# Approximate values from a learned model (not simulated directly)

## titanium tellurium tantalum oxynitride glass (Te/(Ti+Te+Ta) = 0.39, Ta/(Ti+Te+Ta) = 0.19, N/(N+O) = 0.47)
ML-r²SCAN+rVV10 results
remark: a learned potential made the glass
density ρ: 5.66 g/cc

## Sr4Sb11 in P-1
ML-r²SCAN+rVV10 results
estimated electronic band gap: 0.00 eV

## LaScO3 in P42mc
ML-r2SCAN meta-GGA results
remark: without LO-TO splitting
maximum zone-center phonon frequency (no LO-TO splitting): 681 1/cm

## As$_4$Sr$_3$ in Fdd2, tin replacing arsenic
ML-DD-RSH-CAM results
remark: further charges may be stable
E(0/1−) - E$_{VBM}$: 0.69 eV

## TiW(110) [bcc (110)]/InF$_3$(0001) stack
ML-r²SCAN+rVV10 with HSE06 band edges results
remark: this method failed a lab check
n-type Schottky barrier: 0.22 eV

## CdSe(0001)–LaCu$_2$ interface
ML-r²SCAN with HSE06 band edges results
remark: this method failed a lab check
n-type Schottky barrier: -0.56 eV

## Cu$_3$Ge$_{14}$Nb$_4$Ta$_8$ in P$\bar{4}$
ML-r2SCAN meta-GGA results
resistivity ρ at 300 K: 79 uOhm cm

## Ga$_2$AsSb(001)–PdSn$_4$ interface
ML-r2SCAN meta-GGA results
interface energy per unit area: 0.49 J/m^2

## CsLiMgS$_4$Si (010) in Pc
ML-r²SCAN+rVV10 results
ionization potential (IP): 5.20 eV

## Ca4ZrN4 in P21/c, at 300 K
ML-r2SCAN meta-GGA results
isotopically pure κ$_{ph}$: 4.6 W/m·K

## Zr$_{0.74}$Y$_{0.13}$La$_{0.1}$Al$_{0.03}$O$_{1.87}$ glass
ML-r²SCAN+rVV10 results
remark: a learned potential made the glass
E$_{form}$: -3.71 eV/atom

## Pb–Sb glass (40 at.% Pb and 60 at.% Sb)
ML-r²SCAN+rVV10 results
remark: a learned potential made the glass
density ρ: 7.44 g/cc

## Sn$_3$W/a-HfO$_2$ interface
ML-r2SCAN meta-GGA results
remark: a learned potential made the glass; this method failed a lab check
effective work function of the metal on the dielectric: 4.26 eV

## AlO$_9$PdSr$_3$Ta (01$\bar{1}$3) in P3c1
ML-r2SCAN meta-GGA results
specific surface energy: 1.54 J/m^2

## amorphous Te88Nb12 oxynitride with 5% N
ML-r2SCAN meta-GGA results
remark: a learned potential made the glass
total dielectric constant (electronic + ionic): 25.2

## CoSi(100)/CdO(100) stack
ML-r²SCAN+rVV10 with HSE06 band edges results
remark: this method failed a lab check
n-type Schottky barrier: -0.94 eV